Estimated by a model fitted to DFT

MgO, complex of substitutional La on the Mg site and substitutional Te on the O site (LaMg–TeO) / surrogate HSE06 / association energy (La_Mg^+ + Te_O^4+ → (La_Mg-Te_O)^5+, > 0 is attractive) -1.12 eV
sinoite (Si2N2O), complex of substitutional Ge on the Si site and substitutional La on the Si site (GeSi–LaSi) / surrogate HSE06 / association energy (Ge_Si^0 + La_Si^0 → (Ge_Si-La_Si)^0, > 0 is attractive) 0.23 eV
h-BN in P63/mmc, In on B's site next to interstitial Be / ML-predicted HSE06 / association energy (p-type limit, EF = Ev, > 0 is attractive) 0.83 eV
wurtzite GaN in P63mc, P on N's site next to interstitial Cr / estimated HSE06 / association energy (p-type limit, EF = Ev, > 0 is attractive) 0.26 eV
alpha-SnO in P4/nmm, complex of substitutional Ti on the Sn site and substitutional Y on the Sn site (TiSn–YSn) / surrogate HSE06 / association energy (neutral defects, > 0 is attractive) 0.03 eV
HfO2 in Pca21, Ti on Hf's site next to interstitial Ni / ML-HSE06 / association energy (Ti_Hf^0 + Ni_i^4+ → (Ti_Hf-Ni_i)^4+, > 0 is attractive) 0.84 eV
rutile SnO2, complex of substitutional Ga on the Sn site and substitutional W on the Sn site (GaSn–WSn) / ML-estimated HSE06 / association energy (Ga_Sn^- + W_Sn^+ → (Ga_Sn-W_Sn)^0, > 0 is attractive) 0.6 eV
2H-MoS2, complex of substitutional As on the Mo site and substitutional Si on the Mo site (AsMo–SiMo) / estimated HSE06 / association energy (n-type limit, EF = Ec, > 0 is attractive) -0.57 eV
GaAs, complex of substitutional S on the As site and F in an interstitial position (S_As–F_i) / ML-estimated HSE06 / association energy (EF = Ev + Eg/2, > 0 is attractive) 0.54 eV
β-Si3N4 in P63/m, complex of substitutional Zr on the Si site and Cr in an interstitial position (Zr_Si–Cr_i) / estimated HSE06 / association energy (EF = Ev + Eg/2, > 0 is attractive) 0.57 eV
diamond cubic Si in Fd-3m, F on Si's site next to Ga on Si's site / surrogate HSE06 / association energy (F_Si^3+ + Ga_Si^- → (F_Si-Ga_Si)^2+, > 0 is attractive) 2.1 eV
ZnSe, complex of substitutional P on the Zn site and substitutional Sc on the Zn site (PZn–ScZn) / ML-estimated HSE06 / association energy (P_Zn^- + Sc_Zn^+ → (P_Zn-Sc_Zn)^0, > 0 is attractive) 0.64 eV
4H-SiC, complex of substitutional vanadium on the Si site and vanadium in an interstitial position / estimated HSE06 / association energy (vanadium_Si^- + vanadium_i^+ → (vanadium_Si-vanadium_i)^0, > 0 is attractive) 1.78 eV
Cu2O in Pn-3m, complex of substitutional Zr on the Cu site and H in an interstitial position (Zr_Cu–H_i) / estimated HSE06 / association energy (Zr_Cu^+ + H_i^0 → (Zr_Cu-H_i)^+, > 0 is attractive) 0.27 eV
α-quartz SiO2 in P3221, complex of substitutional Be on the Si site and substitutional Hf on the Si site (BeSi–HfSi) / surrogate HSE06 / association energy (neutral defects, > 0 is attractive) 1.21 eV
β-Ga2O3, complex of a Ga vacancy defect and C in an interstitial position (v_Ga–C_i) / ML-HSE06 / association energy (v_Ga^3- + C_i^2+ → (v_Ga-C_i)^-, > 0 is attractive) 4.71 eV
Ge, complex of substitutional Zn and substitutional Zn (ZnGe–ZnGe) / ML-estimated HSE06 / association energy (Zn_Ge^2- + Zn_Ge^2- → (Zn_Ge-Zn_Ge)^4-, > 0 is attractive) -1.45 eV
zircon (ZrSiO4), complex of substitutional P on the Si site and Co in an interstitial position (P_Si–Co_i) / ML-predicted HSE06 / association energy (P_Si^+ + Co_i^+ → (P_Si-Co_i)^2+, > 0 is attractive) -0.22 eV
HfZrO4 in Pc, complex of substitutional Ta on the Hf site and substitutional Ta on the Hf site (TaHf–TaHf), atomically ordered alloy / estimated HSE06 / association energy (Ta_Hf^3- + Ta_Hf^3- → (Ta_Hf-Ta_Hf)^6-, > 0 is attractive) -0.67 eV
diamond (C), complex of substitutional Te and Mn in an interstitial position (Te_C–Mn_i) / estimated HSE06 / association energy (neutral defects, > 0 is attractive) 2.02 eV
bixbyite In2O3 in Ia-3, complex of substitutional B on the In site and substitutional Sn on the In site (BIn–SnIn) / ML-estimated HSE06 / association energy (neutral defects, > 0 is attractive) 0.07 eV
monoclinic ZrO2 in P21/c, Ge on Zr's site next to Se on O's site / estimated HSE06 / association energy (Ge_Zr^0 + Se_O^2+ → (Ge_Zr-Se_O)^2+, > 0 is attractive) 1.31 eV
InGaZnO4 in P2/m, complex of substitutional Li on the Zn site and substitutional Sr on the Ga site (LiZn–SrGa), atomically ordered alloy / ML-estimated HSE06 / association energy (neutral defects, > 0 is attractive) 0.67 eV
sphalerite (ZnS), complex of substitutional In on the Zn site and Li in an interstitial position (In_Zn–Li_i) / ML-predicted HSE06 / association energy (neutral defects, > 0 is attractive) 1.15 eV
wurtzite ZnO in P63mc, vacancy of Zn next to interstitial Co / ML-estimated HSE06 / association energy (v_Zn^0 + Co_i^2+ → (v_Zn-Co_i)^2+, > 0 is attractive) 3.22 eV
rhombohedral LaAlO3, complex of substitutional C on the O site and Cu in an interstitial position (C_O–Cu_i) / ML-HSE06 / association energy (C_O^6+ + Cu_i^2+ → (C_O-Cu_i)^8+, > 0 is attractive) -1.54 eV
AlN, complex of substitutional Li on the Al site and substitutional Sn on the Al site (LiAl–SnAl) / ML-HSE06 / association energy (Li_Al^- + Sn_Al^+ → (Li_Al-Sn_Al)^0, > 0 is attractive) 0.74 eV
zincblende SiGe in F-43m, complex of substitutional Co on the Si site and a Si vacancy defect (CoSi–VSi), atomically ordered alloy / ML-estimated HSE06 / association energy (Co_Si^- + v_Si^2- → (Co_Si-v_Si)^3-, > 0 is attractive) -0.07 eV
alpha-Al2O3, complex of substitutional Si on the Al site and C in an interstitial position (Si_Al–C_i) / surrogate HSE06 / association energy (EF = Ev + Eg/2, > 0 is attractive) 0.57 eV
zincblende BAs, complex of a B vacancy defect and O in an interstitial position (v_B–O_i) / ML-HSE06 / association energy (v_B^0 + O_i^0 → (v_B-O_i)^0, > 0 is attractive) 1.54 eV
tetragonal SrTiO3 in I4/mcm, Fe on Ti's site next to a vacancy of Ti / ML-estimated HSE06 / association energy (Fe_Ti^- + v_Ti^0 → (Fe_Ti-v_Ti)^-, > 0 is attractive) 0.1 eV
CdTe, complex of substitutional Ag on the Cd site and Li in an interstitial position (Ag_Cd–Li_i) / ML-HSE06 / association energy (Ag_Cd^- + Li_i^+ → (Ag_Cd-Li_i)^0, > 0 is attractive) 0.46 eV